# Neural-network predictions

Task: estimate the ML-r2SCAN meta-GGA result for Ho3SiO2N3 (Fmm2).
Answer: maximum harvesting FOM (e$_{31}$,f)²/(ε_0ε_r) 3.46 GPa

Task: estimate the ML-r2SCAN meta-GGA result for Ag$_2$InBiTe$_4$ (I$\bar{4}$).
Answer: maximum harvesting FOM (e$_{31}$,f)²/(ε_0ε_r) 0.27 GPa

Task: estimate the ML-r2SCAN meta-GGA result for Na3Ag3As2O8 (Pmn21).
Answer: maximum harvesting FOM (e$_{31}$,f)²/(ε_0ε_r) 5.21 GPa

Q: What does ML-r2SCAN meta-GGA give for SrMgAl$_4$O$_8$ (Imm2)?
A: The maximum harvesting FOM (e$_{31}$,f)²/(ε_0ε_r) is 7.88 GPa.

Task: estimate the ML-r2SCAN+rVV10 and r2SCAN result for Te2SO7 (Pmn21).
Answer: maximum harvesting FOM (e$_{31}$,f)²/(ε_0ε_r) 2.93 GPa

Q: What does ML-r2SCAN+rVV10 and r2SCAN give for Be$_2$CdS$_3$ (Cmc2$_1$)?
A: The maximum harvesting FOM (e$_{31}$,f)²/(ε_0ε_r) is 0.62 GPa.

Task: estimate the ML-r2SCAN meta-GGA result for SrZr(SeO$_4$)$_3$ (R3c).
Answer: maximum harvesting FOM (e$_{31}$,f)²/(ε_0ε_r) 0.52 GPa

Task: estimate the ML-r2SCAN+U and HSE06 result for NiFeInO4 (R3m).
Answer: maximum harvesting FOM (e$_{31}$,f)²/(ε_0ε_r) 3.61 GPa